aluminum telluride (No. 12), (201̄) slab
functional: ML-r2SCAN+rVV10
surface energy γ: 0.14 J/m^2